ML-r2SCAN meta-GGA gives orthorhombic SrSc8Si9 (Cmcm, No. 63) a V/N of 18.9 Å^3/atom.
ML-r²SCAN+U gives orthorhombic Bi2Ca6O9 (Aem2, No. 39) a V/N of 15.2 Å^3/atom.
ML-r²SCAN+rVV10 gives tetragonal TaBi2B (I41md, No. 109) a V/N of 22.3 Å^3/atom.
ML-DFT (PBEsol) predicts that orthorhombic Th3V2Se (Immm, No. 71) has a V/N of 23.3 Å^3/atom.